Estimates, from a fitted model

compound | ML-estimated shear modulus μ [GPa]
CdH2 | 14.5
Al1.09V0.91Cr2 | 87
GdAl0.47Si1.53 | 54
Ti3Mn0.8Ru0.2C2 | 112
DyMg6Ge3BrO13 | 54
Zn0.74Fe0.18Mg0.08Al0.398Ga1.592O4 | 79
trigonal Rb2PdC1.92B0.08 (P-3m1, trigonal) | 13.4
Mo5GaB2 | 134
Ni1.44Rh0.56P | 71
GdPt3As2 | 42.9
MnB2C2 | 134
Ti2BN | 175
Cu2Ga0.01Ge0.99O3 | 27.4
TeTi2 | 39.8
Ce2Fe2Sn | 27.9
FeCu2F7 | 28.0